Surrogate-model predictions

wurtzite GaN (P63mc), Te on N's site next to interstitial vanadium (V, which isn't a vacancy); estimated HSE06 (remark: shallow levels aren't counted); (2+/+) defect level above the top of the valence band: 2.37 eV
cassiterite (SnO2), Ba at a Sn site paired with substitutional Li on the Sn sublattice; surrogate HSE06 (remark: shallow levels aren't counted); transition level for -2/-3 relative to the VBM: 2.22 eV
zinc-blende CdTe, P on Te's site next to interstitial Ni; ML-predicted HSE06 (remark: shallow levels aren't counted); transition level for 0/-1 relative to the VBM: 0.85 eV
bromellite (BeO), complex of As substituting for O and a Cu_i interstitial; surrogate HSE06 (remark: shallow levels aren't counted); transition level for +1/0 relative to the VBM: 3.81 eV
α-Al2O3, N on O's site next to Sc on Al's site; ML-estimated HSE06 (remark: shallow levels aren't counted); E(+4/+3) − E_VBM: 0.38 eV
rutile TiO2, F on O's site next to Si on O's site; ML-HSE06 (remark: shallow levels aren't counted); energy of the 0/-1 transition above the valence band top: 3.1 eV
HfZrO4 (Pc), Be interstitial beside C in place of one Zr atom, an ordered alloy; surrogate HSE06 (remark: shallow levels aren't counted); energy of the +2/0 transition above the valence band top: 3.71 eV
monoclinic ZrO2, Al on Zr's site next to P on O's site; surrogate HSE06 (remark: shallow levels aren't counted); transition level above valence band (+4/+2): 2.51 eV
InGaZnO4 (P2/m), Cd on the In sublattice with a single Mn interstitial as its nearest neighbour, an ordered alloy; ML-predicted HSE06 (remark: shallow levels aren't counted); transition level above valence band (+2/+1): 1.51 eV
alpha-CaF2, complex of O on the F sublattice and As substituting for Ca at nearest-neighbour separation; ML-estimated HSE06 (remark: shallow levels aren't counted); transition level for +1/0 relative to the VBM: 3.3 eV
diamond, complex of a single H interstitial and an extra Na atom between lattice sites at nearest-neighbour separation; surrogate HSE06 (remark: shallow levels aren't counted); +2/+1 charge-state transition energy above the VBM: 0.4 eV
2H-MoS2, Si on the Mo sublattice in the first coordination shell of Ag occupying one Mo site; surrogate HSE06 (remark: shallow levels aren't counted); transition level above valence band (0/-1): 0.15 eV
β-Si3N4, H_i interstitial beside Re in place of one Si atom; ML-predicted HSE06 (remark: shallow levels aren't counted); thermodynamic 0/-1 level above the valence band: 3.73 eV
4H-SiC, V_C-K_i complex; surrogate HSE06 (remark: shallow levels aren't counted); (+1/0) level measured from the valence band maximum: 1.89 eV
3C-GaP, nearest-neighbor pair of Sr replacing a Ga atom and Sn substituting for Ga; surrogate HSE06 (remark: shallow levels aren't counted); +1/0 ionization level above the VBM: 0.04 eV
monoclinic Ga2O3, interstitial C paired with substitutional Li on the Ga site at nearest-neighbour distance; surrogate HSE06 (remark: shallow levels aren't counted); +1/0 level relative to the VBM: 1.37 eV
monoclinic HfO2, Nb on the Hf sublattice adjacent to a single Na atom replacing Hf; ML-predicted HSE06 (remark: shallow levels aren't counted); ε(-2/-3) referenced to the valence band edge: 4.52 eV
zinc-blende GaSb, interstitial H directly beside the Hf_Ga substitutional defect; surrogate HSE06 (remark: shallow levels aren't counted); ε(+2/0) above the valence band maximum: 0.09 eV
zinc-blende InP, Lu on In's site next to a vacancy of In; estimated HSE06 (remark: shallow levels aren't counted); position of the +1/0 level above the VBM: 0.19 eV
bulk hexagonal BN, substitutional Y on the B site paired with Fe occupying one B site at nearest-neighbour distance; surrogate HSE06 (remark: shallow levels aren't counted); 0/-1 level, VBM-referenced: 3.27 eV
zinc-blende ZnTe, complex of interstitial manganese and an extra, interstitial oxygen atom; estimated HSE06 (remark: shallow levels aren't counted); E(+2/+1) − E_VBM: 0.26 eV
hafnon, HfSiO4, complex of Te substituting for O and H at an interstitial site at nearest-neighbour separation; ML-predicted HSE06 (remark: shallow levels aren't counted); E(+5/+3) − E_VBM: 0.4 eV
cuprite Cu2O, B_Cu substitutional defect immediately neighbouring the O monovacancy; surrogate HSE06 (remark: shallow levels aren't counted); ε(+1/0) referenced to the valence band edge: 1.28 eV
zircon, ZrSiO4, Al on Si's site next to interstitial Mn; ML-HSE06 (remark: shallow levels aren't counted); transition level above valence band (+1/0): 3.62 eV
α-quartz SiO2, Al_Si-N_O pair; surrogate HSE06 (remark: shallow levels aren't counted); +1/0 level, VBM-referenced: 1.7 eV
wurtzite AlN, Ga on N's site next to Y on Al's site; ML-HSE06 (remark: shallow levels aren't counted); -1/-2 level relative to the VBM: 4.51 eV
A-La2O3, As_La-Be_La complex; ML-HSE06 (remark: shallow levels aren't counted); transition level above valence band (+3/+2): 0.98 eV
sinoite (Si2N2O), single Be atom replacing Si directly beside the N-on-O substitution; ML-estimated HSE06 (remark: shallow levels aren't counted); -2/-3 level relative to the VBM: 4.18 eV
In0.5Ga0.5As, with In and Ga in alternate (001) planes (the real alloy is mostly random), Zr on In's site next to a vacancy of Ga; ML-estimated HSE06 (remark: shallow levels aren't counted); ε(0/-1) − E_V: 0.07 eV
romarchite (SnO), nearest-neighbour configuration of a single Cu interstitial and substitutional Zn on the Sn site; ML-HSE06 (remark: shallow levels aren't counted); +1/0 charge-state transition energy above the VBM: 0.11 eV
periclase (MgO), nearest-neighbour configuration of Ge occupying one Mg site and one K atom in an interstitial position; surrogate HSE06 (remark: shallow levels aren't counted); transition level above valence band (+3/+1): 3.8 eV
wurtzite ZnO, interstitial H beside substitutional Ti on the Zn sublattice; estimated HSE06 (remark: shallow levels aren't counted); ε(+2/+1) referenced to the valence band edge: 2.29 eV